Formula  Space group  System  Method  Remark  Result
monolayer MoS2 on TaN(110)  -  -  ML-r2SCAN+rVV10 with HSE06 band edges  this method failed a lab check  Schottky barrier Φn 0.54 eV
YAlGa₄As₆ (yttrium aluminum gallium arsenide)  C222₁  arsenic-on-aluminum antisite  ML-DFT-HSE06  further charges may be stable  trap level Et − Ev (0/+1) 0.62 eV
KAg₂RhF₆ (potassium silver rhodium fluoride)  R3̄  -  ML-DFT-r2SCAN  -  mh* 14.6 mₑ
amorphous As73Ti23Al4 oxide  -  -  ML-DFT-r2SCAN  a learned potential made the glass  formation energy -2.15 eV per atom
1L-SnSe₂/Cu(111) interface  -  -  ML-r2SCAN+rVV10 with HSE06 band edges  this method failed a lab check  Schottky barrier Φn 0.02 eV
intermetallic NbAgSn₂  P4/nmm  -  ML-DFT-r2SCAN  -  bare plasma frequency ωpl 2.10 eV
KTcO₄ (potassium tetraoxotechnetate(VII))  I4₁/a  fluorine-for-oxygen substitution, in the growth environment that most promotes this defect  ML-r2SCAN with HSE06 band edges  further charges may be stable  formation energy (EF = Eg/2) 0.63 eV
Ni7Se4  P21212  (001) surface  ML-DFT-r2SCAN  -  E_ads of OH (r2SCAN) 0.56 eV
PdSn₃ on top of β-Ga₂O₃(100)  -  -  ML-DFT-r2SCAN  -  γ_int 1.16 J m-2
Pd(001) in contact with andalusite-structured Al₂SiO₅(001)  -  -  ML-r2SCAN+rVV10  this method failed a lab check  separation work 1.04 J m-2
CsAmSe₂ (cesium americium selenide)  R3̄m  -  ML-DFT-HSE06  -  estimated Eg 0.83 eV
Sc2O3  C2/m  Yb on Sc's site, in the growth that favours it most  ML-r2SCAN with HSE06 band edges  further charges may be stable  formation energy (EF = Eg/2) 0.36 eV
body-centered cubic Li(110)/orthorhombic Cs₂Se₃(010) junction  -  -  ML-r2SCAN+rVV10  this method failed a lab check  ideal work of separation (W_sep) 0.96 J m-2
ScHf₂S₃ (scandium hafnium sulfide)  Immm  -  ML-r2SCAN, quasi-harmonic to first order  -  direction-averaged linear expansion coefficient αL(300 K) computed with the r2SCAN functional 10.4 ppm/°C
Sn(100) in contact with β-NaFeO2-structured LiGaO₂(100)  -  -  ML-r2SCAN+rVV10 with HSE06 band edges  -  Schottky barrier Φn 1.62 eV
NiSi₂ on top of ZnO(0001̄)  -  -  ML-r2SCAN with HSE06 band edges  this method failed a lab check  Schottky barrier Φn -0.07 eV